Estimates from a network trained on simulations for possibly hypothetical materials (not simulated directly).

Nd3Ni4Ge4 (Immm) / ML-DFT (r2SCAN) / electron-phonon resistivity at 300 K: 55 uOhm cm
amorphous Cd51S45Ta4 oxynitride with 37% N / ML-hybrid DFT (HSE06) (remark: a learned potential made the glass) / estimated band gap E$_g$ including band-tail states: 3.36 eV
ScAl$_6$InO$_{12}$ (#160), I$_{\mathrm{O}}$ / ML-hybrid DFT (HSE06) (remark: further charges may be stable) / (+1/0) CTL above the VBM: 5.04 eV
La8Ag (I4/mmm) / ML-DFT (PBEsol) / electron-phonon resistivity at 300 K: 105 uOhm cm
Li$_4$Sc$_3$InS$_8$ (#166), vanadium-on-scandium substitution / ML-r2SCAN+rVV10 with HSE06 band edges (remark: further charges may be stable) / (0/-1) CTL above the VBM: 1.57 eV
RbAg2IrCl6 (R-3) / ML-r2SCAN+rVV10 / hole eff. mass: 4.5 m_e
magnesium sulfide (100)/barium orthotitanate (10-1) / ML-r2SCAN+rVV10 with HSE06 band edges / valence band discontinuity ΔE$_v$ (positive if higher in MgS): 1.63 eV
MgCu2-type ScFe$_2$, vacancy-mediated iron self-diffusion, path: the easiest / ML-r2SCAN on a learned potential's paths / activation barrier for hopping: 0.97 eV
YIr$_2$ in contact with germanium(001) / ML-DFT (r2SCAN) / interface energy E$_{int}$: 0.37 J/m²
BiSbTe3 (P2/m), interstitial Cl / an ML model of the study of a defect (r2SCAN+rVV10, against HSE06's band edges) (remark: further charges may be stable) / defect formation energy for a midgap Fermi level, minimized over the allowed atomic chemical potentials: 1.57 eV
InAlWO6 (P-31c) / ML-DFT (r2SCAN) / estimated E$_g$: 3.05 eV
ordered AlSb$_{0.125}$As$_{0.875}$ (#216) / ML-hybrid DFT (HSE06) / electronic part of the relative permittivity (ε$_{el}$): 8.3
V2C (P63/mmc), (10-11) surface / ML-DFT (r2SCAN) / workfunction: 4.09 eV
Ca2SiS4 (P21/m), Ca vacancy / ML-r2SCAN+rVV10 with HSE06 band edges (remark: further charges may be stable) / (+1/0) CTL above the VBM: 0.41 eV
SrBe$_2$N$_2$ (#140), Al$_{\mathrm{Be}}$ / an ML model of the study of a defect (r2SCAN, against HSE06's band edges, with one trapped carrier's self-interaction removed) (remark: further charges may be stable) / defect formation energy for a midgap Fermi level, minimized over the allowed atomic chemical potentials: 0.75 eV
Ca$_3$La$_6$Sn$_{13}$Pd$_8$Au$_4$ (#62) / ML-DFT (r2SCAN) / bulk elastic modulus: 83 GPa
ordered Mg$_{0.25}$Zn$_{0.25}$Cd$_{0.5}$Se$_{0.75}$S$_{0.25}$ (#2), temperature: 300 / ML-DFT (r2SCAN) / r2SCAN-BTE orientationally averaged lattice thermal conductivity at room temperature in the isotopically pure limit: 4.8 W/m·K
Na$_3$PPu$_2$S$_6$ (#12) / ML-r2SCAN+rVV10 / hole eff. mass: 8.0 m_e
copper(111)/trigonal silica(01-11) / ML-r2SCAN+rVV10 (remark: this method failed a lab check) / work of separation W$_{sep}$: 1.23 J/m²
Cu$_2$B$_2$O$_3$I$_2$ (#5) / ML-hybrid DFT (HSE06) / estimated E$_g$: 3.16 eV
Ba2ThS6 (P42/nmc) / ML-r2SCAN+rVV10 / enthalpy of formation: -1.93 eV atom⁻¹
K$_2$RuI$_2$BrF$_3$ (#2) / ML-r2SCAN+rVV10 / hole eff. mass: 3.3 m_e
ZrCl4 (P2/c) / ML-r2SCAN+rVV10 / hole eff. mass: 4.4 m_e
YZn(100)/calcium tungstate (001) interface / ML-r2SCAN+rVV10 with HSE06 band edges (remark: this method failed a lab check) / n-SBH: 0.61 eV
Ce2Al20Pd3Pt (Immm) / ML-DFT (r2SCAN) / enthalpy of formation: -0.52 eV atom⁻¹
C8H17N3Se5 (P21) / ML-r2SCAN+rVV10 / hole eff. mass: 4.8 m_e
HgAl$_2$GeAs$_4$ (#121), H$_{\mathrm{i}}$, under the most favorable growth conditions for the defect / ML-r2SCAN with HSE06 band edges (remark: further charges may be stable) / E$_{form}$ (E$_F$ at midgap): 1.61 eV
a-(SiO$_2$)$_{0.5}$(ZnO)$_{0.436}$(Al$_2$O$_3$)$_{0.064}$ / ML-r2SCAN+rVV10 (remark: a learned potential made the glass) / formation energy per atom (E$_{form}$): -2.53 eV atom⁻¹
Mg$_3$Zr$_3$ZnO$_{10}$ (#57) / ML-DFT (r2SCAN) / electronic part of the relative permittivity (ε$_{el}$): 3.96
strontium pyroniobate (010)/PZT 50/50 (110) [perovskite (100)], fit 2 / ML-r2SCAN+rVV10 with HSE06 band edges / valence band discontinuity ΔE$_v$ (positive if higher in Sr$_2$Nb$_2$O$_7$): -1.97 eV
Cr$_{12}$Cu$_4$CN$_3$ (#225) / ML-DFT (r2SCAN) (remark: without LO-TO splitting) / maximum zone-center phonon frequency (no LO-TO splitting): 755 cm^-1
amorphous Ti45Hf41Ta14 oxide / ML-r2SCAN with HSE06's shift (remark: a learned potential made the glass; this method failed a lab check) / estimated Tauc gap: 4.23 eV